These calculated values have been blurred a little, so none is exact

Q: What does approximate r2SCAN give for the -1 state of diffusing Au interstitials in HfO2 (monoclinic) (remark: The r2SCAN search in 96 sites also met a path whose top is at only about 1.6 eV)?
A: The energy barrier for diffusion (excluding formation) (within the (1 0 0) plane) is 2.6 eV.

Q: What does approximate r2SCAN give for N migration by the interstitial mechanism in HfZrO4 [Pc] (ordered ferroelectric, charge +3)?
A: The migration energy (along [1 -1 0]) is 1.14 eV.

Task: estimate the approximate HSE06 result for Sn_i in charge state 0 in Si3N4 [P63/m] (β-phase).
Answer: energy barrier for diffusion (excluding formation) (along [0 0 1]) 0.39 eV

Q: What does approximate r2SCAN give for Ni on interstitial sites in charge state 0 in Ge [Fd-3m] (diamond-cubic)?
A: The migration enthalpy (in all three dimensions) is 0.25 eV.

Q: What does approximate r2SCAN give for diffusing Sn interstitials carrying total charge +4 in GaN (wurtzite) (remark: In r2SCAN a form with the displaced host atom further from the guest, or the host further rearranged, lies up to 0.5 eV below the lowest compact form)?
A: The hopping barrier for long-range diffusion (within the (0 0 1) plane) is 1.67 eV.

Task: estimate the approximate r2SCAN result for Ca_i carrying total charge +2 in ZnS (zinc-blende).
Answer: migration barrier (in all three dimensions) 1.04 eV

Task: estimate the approximate HSE06 result for He atom at an interstitial site [0] in InGaZnO4 (ordered crystalline).
Answer: energy barrier for diffusion (excluding formation) (along [0 1 0]) 1.38 eV

Q: What does approximate HSE06 give for Te_As–V_As pair carrying total charge +2 in In0.5Ga0.5As, with In and Ga in alternate (001) planes (the real alloy is mostly random) (remark: The guest and the vacancy have formal charges of one sign, so they may repel, and be kept together only by the definition; In r2SCAN, at the highest saddle, a mostly filled level lies 0.22 eV above the host's conduction edge, so with that method's gap the defect may not hold this charge there)?
A: The rate-limiting migration barrier (within the (0 0 1) plane) is 2.57 eV.

Q: What does approximate HSE06 give for interstitially diffusing Ti carrying total charge +2 in AlN (wurtzite, unpaired electrons: 2) (remark: r2SCAN's barrier changed by +0.32 eV from the smaller supercell to the larger, so it may not be converged in the cell's size; The lowest form's or the saddle's largest moves, in the smaller cell and then in HSE06, add up to over 0.8 Å, so HSE06's value is less sure)?
A: The hopping barrier for long-range diffusion (within the (0 0 1) plane) is 1.82 eV.

Task: estimate the approximate r2SCAN result for the In_Nb–V_Nb complex in Nb (bcc).
Answer: migration barrier (in all three dimensions) 0.7 eV

Q: What does approximate HSE06 give for the 0 state of the Si interstitial in BN [F-43m] (zinc-blende) (remark: At the highest saddle the closed shell isn't the lowest electronic state)?
A: The activation energy for migration (in all three dimensions) is 6.29 eV.

Q: What does approximate r2SCAN give for the interstitial N atom, q = -1 in SnO [P4/nmm] (tetragonal) (remark: In r2SCAN a form with the displaced host atom further from the guest, or the host further rearranged, lies up to 0.5 eV below the lowest compact form)?
A: The hopping barrier for long-range diffusion (within the (0 0 1) plane) is 1.98 eV.